Machine-learning estimates, not calculations

bulk 2H-MoS2, P on interstitial sites with charge -1; estimated r2SCAN; diffusion barrier 1.06 eV
La2O3 [P-3m1], C_O with a neighbouring V_O with charge -2, hexagonal; surrogate r2SCAN; rate-limiting migration barrier 2.16 eV
GaSb [F-43m], tantalum migration by the interstitial mechanism, zinc-blende, charge +2; ML-predicted r2SCAN; kinetic barrier to long-range diffusion 1.61 eV
Y3Al5O12 [Ia-3d], As_int carrying total charge +5, garnet; ML-r2SCAN; rate-limiting migration barrier 1.74 eV
rhombohedral LaAlO3, +6 state of W interstitial; ML-predicted r2SCAN; migration energy 3.69 eV
SiC, In(i) [0], 4H; surrogate HSE06; diffusion barrier 2.04 eV
germanium, interstitially diffusing F, q = +1; estimated HSE06; migration barrier 1.71 eV
CdTe [F-43m], Hf_Cd-V_Cd pair with charge 0, zinc-blende; ML-estimated HSE06; migration energy 1.66 eV
bixbyite Sc2O3, Ta(Sc) diffusing via V(Sc) in charge state -1; ML-estimated HSE06; long-range migration barrier 3.32 eV
ZrO2 [P21/c], Co atom at an interstitial site with charge +2, monoclinic; ML-predicted r2SCAN; long-range migration barrier 3.08 eV
MgO [Fm-3m], -2 state of Sn on Mg moving with a neighbouring V_Mg, rock-salt; ML-estimated r2SCAN; migration barrier 2.48 eV
bixbyite Y2O3, Cl_i in the +1 charge state; estimated r2SCAN; energy barrier for diffusion (excluding formation) 1.51 eV
ZnSe, substitutional Fe on the Zn sublattice diffusing with a Zn vacancy, q = +1, zinc-blende; surrogate r2SCAN; energy barrier for diffusion (excluding formation) 1.65 eV
wurtzite ZnO, N_i(0); ML-estimated HSE06; rate-limiting migration barrier 1.45 eV
InGaZnO4, interstitial Co atoms [+1], ordered crystalline; estimated r2SCAN; migration barrier 0.5 eV
SnO2 [P42/mnm], mobile interstitial Nb in the +3 charge state, rutile; estimated r2SCAN; kinetic barrier to long-range diffusion 1.49 eV
Mo [Im-3m], Se_Mo–V_Mo complex, bcc; estimated r2SCAN; migration enthalpy 1.58 eV
WC-type TaN, C_Ta–V_Ta pair; ML-predicted r2SCAN; kinetic barrier to long-range diffusion 3.73 eV
Al2O3 [C2/m], interstitial Sc atom with charge +1, θ-phase; estimated r2SCAN; long-range migration barrier 0.97 eV
HfO2 [Pca21], interstitial As atom with charge +1, polar orthorhombic; ML-predicted HSE06; rate-limiting migration barrier 1.48 eV
ZnS [F-43m], interstitial Sn atoms in charge state +2, zinc-blende; ML-estimated r2SCAN; kinetic barrier to long-range diffusion 1.07 eV
In2O3 [Ia-3], Ni(i) in charge state +1, bixbyite; surrogate r2SCAN; rate-limiting migration barrier 0.66 eV
AlAs [F-43m], Pd_int with charge +1, zinc-blende; surrogate HSE06; long-range migration barrier 0.43 eV
AlN [P63mc], Ru interstitial [0], wurtzite; ML-estimated HSE06; migration barrier 1.79 eV
rock-salt TaC, Ga_C + V_C complex; surrogate r2SCAN; migration energy 4.12 eV
Si, Cr_Si–V_Si complex [0], diamond-cubic; ML-predicted r2SCAN; migration barrier 1.48 eV
Ga2O3 [C2/m], interstitial Ge atoms carrying total charge 0, β-phase; estimated r2SCAN; migration energy 0.53 eV
diamond, Cd_int, q = +2; surrogate r2SCAN; migration energy 2.4 eV
LiTaO3 [R3c], interstitial As atom [+1], rhombohedral; ML-predicted HSE06; hopping barrier for long-range diffusion 1.02 eV
fluorite CaF2, Au atom at an interstitial site, q = +1; surrogate r2SCAN; migration barrier 1.29 eV
SnO [P4/nmm], Ag migration by the interstitial mechanism, tetragonal, charge +2; ML-estimated HSE06; migration barrier 0.57 eV
BN [F-43m], Se on interstitial sites carrying total charge -2, zinc-blende; ML-predicted r2SCAN; migration barrier 3.23 eV